* Gd1 Mg4 Rb4 S12 Sm3 in P-1: ML-hybrid DFT (HSE06) (remark: 4f levels left out) predicted band gap 3.51 eV
* Ag2 Mg1 S3 Se1 Si1 in Cm: ML-DFT (r2SCAN) mean lattice thermal conductivity with one isotope of each element at 300 K by the Boltzmann equation in r2SCAN 0.89 W/(m K)
* Ba3 Sb1 in P6_3/mcm, (10-10) surface plane: ML-r2SCAN+rVV10 work function 2.34 eV
* Ni1 Rb1 S4 V1 in I4/mcm: ML-r2SCAN+rVV10 hole mass 2.88 m_e
* magnesium(0001)–gallium oxide (0001) (corundum type) interface: ML-r2SCAN+rVV10 with HSE06 band edges electron barrier 0.24 eV
* Au in Fm-3m, As at infinite dilution: ML-DFT (r2SCAN) heat of solution from its element 0.94 eV
* CaFeC in P42/mmc: ML-DFT (r2SCAN) shear modulus 50 GPa
* In3 K2 O6 Tl1 in C2/m: ML-hybrid DFT (HSE06) predicted band gap 2.74 eV
* Gd2 Hf1 Mg1 O6 in P2_1/m: ML-DFT (r2SCAN) hole mass 2.23 m_e
* Te1 Zn1 in P3_121, (10-10) surface plane: ML-r2SCAN+rVV10 ionization potential 5.31 eV
* Si1−xSnx (x = 0.0625)/germanium heterojunction (substrate: InP(001)): ML-HSE06 + spin-orbit coupling (remark: this method failed a lab check) hole barrier from the first layer into the second -0.45 eV
* double perovskite Cs2LiLuCl6: ML-hybrid DFT (HSE06) predicted band gap 6.76 eV